Surrogate-model predictions

- hexagonal Tm (101̄0)/tetragonal Zr₃GeO₈ (001) stack: ML-predicted r2SCAN+rVV10 (remark: this method failed a lab check: work of separation) work of separation (WoS) 3.63 J/m²
- paraelectric BaAl₂O₄ (0001)/orthorhombic GdAlO₃ (110) stack: ML-predicted r2SCAN+rVV10 work of separation (WoS) 2.37 J/m²
- orthorhombic Ti₆Ge₅ (011)/hexagonal PbI₂ (0001) [4H polytype] stack: ML-predicted r2SCAN+rVV10 (remark: this method failed a lab check: work of separation) work of separation (WoS) 1.01 J/m²
- cubic TiN (100)/cubic LaMg (110) stack: ML-predicted r2SCAN+rVV10 work of separation (WoS) 1.59 J/m²
- I41/amd Sn(100) on C2/m BiSe2(100): ML-predicted r2SCAN+rVV10 (remark: this method failed a lab check: work of separation) work of separation (WoS) 0.81 J/m²
- β-Mo₂N (001)/fcc Rh (100) stack: ML-predicted r2SCAN+rVV10 work of separation (WoS) 4.24 J/m²
- hexagonal TiSe (101̄0)/cubic ZrRu (100) stack: ML-predicted r2SCAN+rVV10 work of separation (WoS) 3.3 J/m²
- cubic Pd₃Sn (111)/L12 Ni₃Si (100) stack: ML-predicted r2SCAN+rVV10 work of separation (WoS) 3.94 J/m²
- hexagonal WC (112̄0)/tetragonal LaOCl (001) stack: ML-predicted r2SCAN+rVV10 (remark: this method failed a lab check: work of separation) work of separation (WoS) 0.59 J/m²
- L10 NbIr (100)/A15 Nb₃Te (111) stack: ML-predicted r2SCAN+rVV10 work of separation (WoS) 5.26 J/m²
- β-Mn-type Mo₃Al₂C (110)/orthorhombic Sc₂Se₃ (001) stack: ML-predicted r2SCAN+rVV10 (remark: this method failed a lab check: work of separation) work of separation (WoS) 1.4 J/m²
- F-43m AgI(110) on P-4m2 InGaP2(100) [zincblende (110)]: ML-predicted r2SCAN+rVV10 work of separation (WoS) 0.46 J/m²
- cubic TiNiSn (110)/tetragonal GeO₂ (110) stack: ML-predicted r2SCAN+rVV10 work of separation (WoS) 1.67 J/m²
- tetragonal Nb₃Si (100)/cubic Cu₃Au (100) stack: ML-predicted r2SCAN+rVV10 work of separation (WoS) 3.7 J/m²
- tetragonal CuMnAs (100)/tetragonal YSi₂ (103) stack: ML-predicted r2SCAN+rVV10 work of separation (WoS) 2 J/m²
- MAX-phase V₂GaC (0001)/tetragonal Ta₂Si (112) stack: ML-predicted r2SCAN+rVV10 work of separation (WoS) 5 J/m²
- ReB₂ (112̄0)/Ti (0001) interface: ML-predicted r2SCAN+rVV10 (remark: this method has passed no lab check, and failed one on pairs that react) interfacial cleavage energy 6.07 J/m²
- Pm-3n Nb3Sn(110) on Fm-3m SrO(100): ML-predicted r2SCAN+rVV10 (remark: this method failed a lab check: work of separation) work of separation (WoS) 1.61 J/m²
- orthorhombic SrSn (111)/rhombohedral Bi (0001) stack: ML-predicted r2SCAN+rVV10 work of separation (WoS) 0.63 J/m²
- cubic LuNiSb (110)/orthorhombic BaPdS₂ (110) stack: ML-predicted r2SCAN+rVV10 work of separation (WoS) 1.65 J/m²
- tetragonal Co₂B (110)/orthorhombic Cu₃Sn (001) stack: ML-predicted r2SCAN+rVV10 work of separation (WoS) 3.4 J/m²
- antiperovskite Ti₃InN (110)/rhombohedral RbTmS₂ (101̄4) stack: ML-predicted r2SCAN+rVV10 (remark: this method failed a lab check: work of separation) work of separation (WoS) 1.92 J/m²
- cubic CoAl (100)/body-centered tetragonal In (110) stack: ML-predicted r2SCAN+rVV10 work of separation (WoS) 3.68 J/m²
- WO₂ (111)/Au (001) interface: ML-predicted r2SCAN+rVV10 (remark: this method has passed no lab check, and failed one on pairs that react) interfacial cleavage energy 1.58 J/m²